Machine-learning estimates, not calculations

| Crystal | Method | Remark | Result |
|---|---|---|---|
| cubic Na<sub>3</sub>OCl(110) on rhombohedral B<sub>6</sub>P(10-11) | surrogate r2SCAN+rVV10 | - | work of separation (WoS) 1.6 J/m2 |
| cubic Ir(100) on tetragonal V<sub>5</sub>Si<sub>3</sub>(110) | surrogate r2SCAN+rVV10 | - | work of separation (WoS) 6.1 J/m2 |
| trigonal CaO<sub>2</sub>H<sub>2</sub>(0001) on cubic K<sub>2</sub>PdCl<sub>6</sub>(111) | surrogate r2SCAN+rVV10 | - | work of separation (WoS) 0.4 J/m2 |
| Pm-3m Cu3Au(110) on P63/mmc Co(10-10) | surrogate r2SCAN+rVV10 | - | work of separation (WoS) 3 J/m2 |
| orthorhombic WP<sub>2</sub>(021) on monoclinic As<sub>2</sub>Te<sub>3</sub>(100) | surrogate r2SCAN+rVV10 | this method failed a lab check: work of separation | work of separation (WoS) 0.4 J/m2 |
| cubic Sc<sub>3</sub>InN(110) on orthorhombic KAuO<sub>2</sub>(010) | surrogate r2SCAN+rVV10 | this method failed a lab check: work of separation | work of separation (WoS) 2.7 J/m2 |
| hexagonal Ti<sub>2</sub>GaC(10-10) on orthorhombic YSi(111) | surrogate r2SCAN+rVV10 | - | work of separation (WoS) 1.6 J/m2 |
| hexagonal Zr(10-10) on hexagonal Tm(10-11) | surrogate r2SCAN+rVV10 | - | work of separation (WoS) 2.7 J/m2 |
| cubic Cs<sub>2</sub>TeCl<sub>6</sub>(110) on orthorhombic GeAsSe(001) | surrogate r2SCAN+rVV10 | - | work of separation (WoS) 0.2 J/m2 |
| P63/mmc Be(10-11) on F-43m SiC(110) | surrogate r2SCAN+rVV10 | this method failed a lab check: work of separation | work of separation (WoS) 3 J/m2 |
| hexagonal Pt<sub>2</sub>B(0001) on hexagonal MgB<sub>2</sub>(10-11) | surrogate r2SCAN+rVV10 | - | work of separation (WoS) 3.3 J/m2 |
| orthorhombic SrZnO<sub>2</sub>(001) on rhombohedral Sr<sub>3</sub>V<sub>2</sub>O<sub>8</sub>(0001) | surrogate r2SCAN+rVV10 | - | work of separation (WoS) 1.1 J/m2 |
| hexagonal Ti(10-10) on tetragonal Ba<sub>2</sub>PbO<sub>4</sub>(001) | surrogate r2SCAN+rVV10 | this method failed a lab check: work of separation | work of separation (WoS) 4.1 J/m2 |
| Ce(111)/orthorhombic perovskite-type LaInO<sub>3</sub>(001) | surrogate r2SCAN+rVV10 | this method failed a lab check: a work of adhesion's change between two substrates | interfacial cleavage energy 3.3 J/m2 |
| Im-3m Na(100) on P6/mmm ZrB2(10-11) | surrogate r2SCAN+rVV10 | - | work of separation (WoS) 1.2 J/m2 |
| trigonal Ni<sub>2</sub>In<sub>3</sub>(0001) on cubic Co<sub>2</sub>FeAl(111) | surrogate r2SCAN+rVV10 | - | work of separation (WoS) 2.9 J/m2 |
| Pm-3m NiAl(110) on P-3m1 Mg3Sb2(0001) | surrogate r2SCAN+rVV10 | this method failed a lab check: work of separation | work of separation (WoS) 1.3 J/m2 |
| hexagonal Sr(10-10) on cubic PbS(111) | surrogate r2SCAN+rVV10 | this method failed a lab check: work of separation | work of separation (WoS) 1.5 J/m2 |
| Li(110)/orthorhombic perovskite-type LaInO<sub>3</sub>(001) | surrogate r2SCAN+rVV10 | this method failed a lab check: a work of adhesion's change between two substrates | interfacial cleavage energy 2.8 J/m2 |
| C2/m Ni3Sn4(100) on R-3m B6P(01-12) | surrogate r2SCAN+rVV10 | this method failed a lab check: work of separation | work of separation (WoS) 3.1 J/m2 |
| cubic Co(110) on cubic LaBi(100) | surrogate r2SCAN+rVV10 | - | work of separation (WoS) 2 J/m2 |
| corundum-type Cr2O3(01-12)/rhombohedral BaSnF6(10-10) | surrogate r2SCAN+rVV10 | - | work of separation (WoS) 0.8 J/m2 |
| I4/m Nb5Se4(110) on P63/mmc AuSn(10-10) | surrogate r2SCAN+rVV10 | - | work of separation (WoS) 1 J/m2 |
| cubic Nb<sub>3</sub>Ge(100) on rhombohedral Bi<sub>3</sub>Se<sub>4</sub>(0001) | surrogate r2SCAN+rVV10 | - | work of separation (WoS) 2.8 J/m2 |